Surrogate-model predictions

| formula | symmetry | case | functional | remark | result |
|---|---|---|---|---|---|
| zinc-blende CdTe | F-43m | Ag on Cd's site next to Se on Te's site | surrogate DFT-HSE06 | - | binding energy (positive if they attract) (Ag_Cd(0) + Se_Te(0) → Ag_Cd–Se_Te(0)) 0.12 eV |
| MgO | No. 225 | Na interstitial defect neighboring B replacing Mg | estimated DFT-HSE06 | - | binding energy (positive if they attract) (B_Mg(-2) + Na_i(+1) → B_Mg–Na_i(-1)) 1.91 eV |
| 3C-SiC | - | Co interstitial defect neighboring Ge replacing Si | ML-DFT-HSE06 | - | binding energy (positive if they attract) (Ge_Si(0) + Co_i(+1) → Ge_Si–Co_i(+1)) -0.05 eV |
| wurtzite GaN | P63mc | W on Ga's site next to Y on Ga's site | estimated DFT-HSE06 | shallow levels aren't counted | transition level above valence band (+2/+1) 1.88 eV |
| rutile GeO2 | No. 136 | Si replacing Ge neighboring Sc replacing Ge | estimated DFT-HSE06 | shallow levels aren't counted | transition level above valence band (+1/0) 0.18 eV |
| monoclinic Ga2O3 | - | Ta replacing Ga neighboring Hf replacing Ga | surrogate DFT-HSE06 | shallow levels aren't counted | transition level above valence band (+3/+2) 2.97 eV |
| Cu2O | No. 224 | Mn hopping between interstitial positions, cuprite, q = 0 | ML-estimated DFT-r2SCAN | - | migration barrier 0.46 eV |
| In2O3 | No. 206 | Ag hopping between interstitial positions, bixbyite, q = +2 | estimated DFT-HSE06 | - | migration barrier 0.62 eV |